# Approximate values from a learned model for real and hypothetical materials

Formula & Symmetry & Theory & Reflectance at a wavelength of 650 nm [%] \\
\hline
Ni7Er3B2 & P6_3/mmc, no. 194 & ML-r²SCAN & 60.2 \\
Be4AgCu5 & P4/mmm, no. 123 & ML-r²SCAN & 88.3 \\
La3SbAs2 & Immm, no. 71 & ML-r²SCAN+rVV10 & 34.3 \\
Mg3In4Au4 & I-4m2 & ML-r²SCAN & 77.5 \\
In3Ba2Si5 & Ibam, no. 72 & ML-r²SCAN & 53.9 \\
GaMgSc2C & P4/mmm, no. 123 & ML-r²SCAN & 41.5 \\
Au18Pb3HgZr15Hf3 & Immm, no. 71 & ML-r²SCAN & 54.6 \\
Cr2W3Nb2 & R-3m, no. 166 & ML-r²SCAN & 61.0 \\
Sr2CaCu2 & P4/mbm & ML-r²SCAN & 67.7 \\
TiNiSc2C & P4/mmm, no. 123 & ML-r²SCAN & 44.6 \\
Cu2Ag5Ca2 & P4/mmm, no. 123 & ML-r²SCAN & 79.2 \\
TiFe2Mg & P4/mmm, no. 123 & ML-r²SCAN & 55.1 \\
Au3C & R-3m, no. 166 & ML-r²SCAN & 57.3 \\
Rh2HfSc & I4/mmm, no. 139 & ML-r²SCAN & 52.2 \\
LaMg2Cu2Sn2 & R-3m & ML-r²SCAN & 49.0 \\
AgMg3Sc2 & P6_3/mmc, no. 194 & ML-r²SCAN & 59.3 \\
Al3Au2La2 & C2/m, no. 12 & ML-r²SCAN & 59.4 \\
Ag6RaSe4 & P-1, no. 2 & ML-r²SCAN & 29.9 \\
PtRuCaSi2 & I-4m2, no. 119 & ML-r²SCAN & 51.4 \\
GaPd5Ag & P4/mmm, no. 123 & ML-r²SCAN & 59.6 \\
RhCo4Fe4AlO16 & Im-3m, no. 229 & ML-r²SCAN+U & 19.9 \\
InRu5Y6 & Cmmm, no. 65 & ML-r²SCAN & 54.4 \\
Ti3CP & Cmcm, no. 63 & ML-r²SCAN & 52.4 \\
Bi5SnY2 & Cmmm, no. 65 & ML-r²SCAN+rVV10 & 69.8 \\
PdCu6Ta6Y2 & Immm, no. 71 & ML-r²SCAN & 58.3 \\
Zn2InLa2 & P4/mbm, no. 127 & ML-r²SCAN & 59.2 \\
Sr8IrPd2 & C2/m & ML-r²SCAN+rVV10 & 55.6 \\
CoIr3Sr2Sb4 & P-4m2, no. 115 & ML-r²SCAN & 51.5 \\
InIrNb6 & Pm-3, no. 200 & ML-r²SCAN & 67.0 \\
AuV2Si & Immm, no. 71 & ML-r²SCAN & 52.0 \\
AuRu4InCeCa & R-3m, no. 166 & ML-r²SCAN & 62.9 \\
AlIr3Zr4 & Pm, no. 6 & ML-r²SCAN & 51.5 \\